ML-r2SCAN+rVV10 predicts that the (001) facet of TlBaI3 (space group No. 63) has an ionisation energy of 6.1 eV.
ML-r2SCAN+rVV10 predicts that the (11-4) facet of Cd3PI3 (space group No. 6) has an ionisation energy of 5.9 eV.
ML-DFT (r2SCAN) gives the (010) facet of ZnWSi2N4Cl2 (space group No. 7) an ionisation energy of 5.3 eV.
ML-r2SCAN+rVV10 predicts that the (11-26) facet of Na6LiSc14As7Se14 (space group No. 148) has an ionisation energy of 4.6 eV.
ML-r2SCAN+rVV10 predicts that the (100) facet of NaCuZrSe3 (space group No. 62) has an ionisation energy of 3.3 eV.
ML-DFT (r2SCAN) gives the (010) surface of Fe3AlO6 (space group Cmc21) an ionisation energy of 6.5 eV.
ML-r2SCAN+U gives the (100) facet of Cu3NbO6 (space group No. 36) an ionisation energy of 7.1 eV.
ML-DFT (r2SCAN) predicts that the (110) facet of SrTcO3 (space group No. 15) has an ionisation energy of 3.5 eV.
ML-r2SCAN+rVV10 predicts that the (01-14) facet of MgO (space group No. 164) has an ionisation energy of 5.0 eV.
ML-r2SCAN+rVV10 predicts that the (110) surface of C6H8CdN6O6 (space group P21/c) has an ionisation energy of 6.9 eV.
ML-DFT (r2SCAN) predicts that the (010) facet of GeSi2S6 (space group No. 15) has an ionisation energy of 6.3 eV.
ML-r2SCAN+rVV10 predicts that the (010) surface of IrSbS (space group Pca21) has an ionisation energy of 5.6 eV.
ML-DFT (r2SCAN) predicts that the (111) surface of Rb2NaScF6 (space group Fm-3m) has an ionisation energy of 6.7 eV.
ML-DFT (r2SCAN) gives the (0001) facet of K2BaMg(AsO4)2 (space group No. 147) an ionisation energy of 5.7 eV.
ML-r2SCAN+rVV10 predicts that the (100) surface of Sb2TeS2 (space group Pnma) has an ionisation energy of 5.2 eV.
ML-r2SCAN+rVV10 gives the (001) surface of Ba4SiSb4 (space group P42/nmc) an ionisation energy of 3.3 eV.
ML-r2SCAN+rVV10 gives the (100) facet of SrIBrO6 (space group No. 14) an ionisation energy of 7.3 eV.
ML-DFT-PBEsol predicts that the (111) surface of Be24C9N4 (space group C222) has an ionisation energy of 3.8 eV.
ML-r2SCAN+rVV10 gives the (001) surface of LaVO4 (space group I41/amd) an ionisation energy of 7.2 eV.
ML-DFT (r2SCAN) gives the (001) facet of Ca2AgBr5 (space group No. 12) an ionisation energy of 7.1 eV.
ML-DFT (r2SCAN) predicts that the (100) surface of Ca4Sb6O19 (space group I23) has an ionisation energy of 6.3 eV.
ML-r2SCAN+rVV10 gives the (151) surface of Li5Cd4ReO10 (space group C2/m) an ionisation energy of 5.3 eV.
ML-DFT (r2SCAN) predicts that the (100) facet of ZnGaAlS4 (space group No. 82) has an ionisation energy of 6.6 eV.
ML-r2SCAN+rVV10 gives the (0001) facet of Ge4H41C29 (space group No. 148) an ionisation energy of 4.1 eV.
ML-r2SCAN+rVV10 gives the (010) facet of PuCl4 (space group No. 65) an ionisation energy of 7.8 eV.
ML-r2SCAN+rVV10 predicts that the (11-1) facet of Li2YSiN3 (space group No. 12) has an ionisation energy of 3.6 eV.
ML-DFT (r2SCAN) predicts that the (103) facet of DyScS3 (space group No. 70) (remark: 4f levels left out) has an ionisation energy of 5.9 eV.
ML-r2SCAN+rVV10 predicts that the (101) facet of LuAs3O6 (space group No. 4) has an ionisation energy of 6.2 eV.
ML-r2SCAN+rVV10 predicts that the (110) facet of Ba2SnS4 (space group No. 40) has an ionisation energy of 6.3 eV.
ML-DFT (r2SCAN) predicts that the (001) surface of K2Li2HfO4 (space group P42/mcm) has an ionisation energy of 3.7 eV.
ML-r2SCAN+U gives the (010) facet of MgFe2F8 (space group No. 65) an ionisation energy of 9.4 eV.
ML-DFT (r2SCAN) gives the (11-21) surface of BaCO3 (space group P-62m) an ionisation energy of 4.9 eV.